Neural-network predictions for known or invented materials (not calculations):

* rhombohedral InAu4PdMg2 [R-3m]: ML-r2SCAN total DOS at the Fermi energy calculated with SOC 0.296 per eV per atom
* Si3Fe2Ge3 [P63/mcm]: ML-r2SCAN interband imaginary permittivity ε″ at 0.5 eV 34.6
* orthorhombic ordered PtIn0.5Ga2.5 [Immm]: ML-r2SCAN interband imaginary permittivity ε″ at 2 eV 25.5
* tetragonal Hf4InRhLa [P4/mmm]: ML-r2SCAN volume-specific absorption cross-section σ_abs/V of a small sphere in H₂O (400–700 nm) 14.8 μm²/μm³
* orthorhombic W2Nb3B6 [Cmmm]: ML-r2SCAN spectral width of the hyperbolic regime 0.000 eV
* AlSeBr7 [Pc]: ML-r2SCAN+rVV10 splitting of the top two valence bands 0.000 eV
* monoclinic Al2SeF4 [C2/m]: ML-r2SCAN with spin–orbit coupling band gap Eg including spin-orbit coupling (r2SCAN) 3.37 eV
* trigonal Ga2Rh2LaCa [P-3m1]: ML-r2SCAN cohesive energy per atom 4.49 eV per atom
* Ra3CaFe2O9 [P3m1]: ML-r2SCAN+U and HSE06 max. polar LO freq. 710 cm⁻¹
* K2TeO2F4 [I4/m]: ML-r2SCAN shifted to the HSE06 gap direct optical absorption coefficient α at λ = 589 nm 0.0 per μm
* Ba2MgAs2 [Cmc21], at 300 K: ML-r2SCAN+rVV10 frequency below which phonons contribute 90% of κL 91 cm⁻¹
* monoclinic Pd5Ag5Cd2La3 [C2/m]: ML-r2SCAN interband imaginary permittivity ε″ at 1 eV 34.7
* hexagonal Cs2Sb2PbO6 [P63/mcm]: ML-r2SCAN vibrational frequency with the highest IR intensity 495 cm⁻¹
* Ba8NbNi8As7 [P63/mmc]: ML-r2SCAN g(EF) 0.424 per eV per atom
* Cs4Rb2CaF8 [P1]: ML-PBE0, of the electrons alone, at long wavelengths birefringence magnitude 0.003
* F-43m GaSb(110) on R-3m LaCuO2(01-12): ML-r2SCAN+rVV10 with HSE06 band edges conduction band offset Ec(GaSb) − Ec(LaCuO2) -1.14 eV